Surrogate-model predictions

Task: estimate the estimated r2SCAN+rVV10 result for R32 Ni3S2(10-11) on P6/mmm YCo5(11-21).
Answer: work of separation W_sep 2.7 J/m^2

Task: estimate the estimated r2SCAN+rVV10 result for Pm-3m NbRh3(111) on P6/mmm SrAg5(0001).
Answer: work of separation W_sep 3 J/m^2

Task: estimate the estimated r2SCAN+rVV10 result for Pnnm Zr2Se(110) on Im-3m Ir3Ge7(110).
Answer: work of separation W_sep 3 J/m^2

Task: estimate the estimated r2SCAN+rVV10 result for the Al(100) (Fm-3m)/ZrIr3(111) (Pm-3m) interface.
Answer: work of separation W_sep 4.5 J/m^2